Approximate values from a learned model for materials that may not exist (not calculations).

1. PdSrGe2 (space group No. 166), (10-17)-oriented surface: ML-DFT (r2SCAN) surface energy 0.8 J/m²
2. AgZr (space group No. 129), (101)-oriented surface: ML-DFT (r2SCAN) surface energy 1.8 J/m²
3. MnSc2Se (space group No. 57), (100)-oriented surface: ML-DFT-PBEsol surface energy 1.1 J/m²
4. SnPd2Mg (space group No. 225), (211)-oriented surface: ML-DFT (r2SCAN) surface energy 1.2 J/m²
5. LaMoO4 (space group P21/c), (22-1) surface: ML-DFT (r2SCAN) surface energy 0.7 J/m²
6. Pt2Rh10GaAu11 (space group P4mm), (111) surface: ML-DFT (r2SCAN) surface energy 1.5 J/m²
7. PtIr2Ni2 (space group No. 139), (105)-oriented surface: ML-DFT (r2SCAN) surface energy 2.2 J/m²
8. SnInY4N (space group No. 63), (111)-oriented surface: ML-DFT (r2SCAN) surface energy 1.2 J/m²